ML-r²SCAN predicts that amorphous La66Al21Ti7Si6 oxide (remark: a learned potential made the glass) has an estimated gap with tail states of 3.87 eV.
ML-r²SCAN predicts that CoPd3Al6 (space group P3m1) has a plasma frequency of 5.21 eV.
ML-r²SCAN predicts that C4 La1 Mg1 Y8 (space group #166) has a shear modulus of 30.2 GPa.
ML-r2SCAN+rVV10 with HSE06 band edges predicts that rhombohedral CaSnF6(01-12) covered by CaF2-type nickel disilicide (111) (remark: this method failed a lab check) has an electron barrier of 1.10 eV.
ML-r2SCAN+rVV10 gives C38H36 (space group #2) a hole mass of 6.6 m_e.
ML-r2SCAN+rVV10 predicts that Ge2 La4 O13 W1 (space group #14) has a shear modulus of 46.8 GPa.
ML-HSE06 gives amorphous 46.5Y2O3-45SiO2-8.5Sc2O3 (mol%) (remark: a learned potential made the glass) an estimated gap with tail states of 5.42 eV.
ML-r2SCAN+D3 predicts that amorphous Si18Ge5S77 (remark: a learned potential made the glass) has a formation energy of -0.36 eV/atom.
ML-r2SCAN+rVV10 with HSE06 band edges gives Pm-3m HoMg(110) on F-43m ScPdSb(110) (remark: this method failed a lab check; 4f levels left out) an electron barrier of 0.38 eV.
ML-r²SCAN gives the IrV–a-HfSiO4 interface (remark: a learned potential made the glass) a unrelaxed work of separation of 1.88 J/m².
ML-HSE06 gives Ge2 Mg1 O7 Se1 (space group #51) an electronic permittivity of 3.33.
ML-r²SCAN gives MgPdPtGa (space group F-43m) a plasma frequency of 7.60 eV.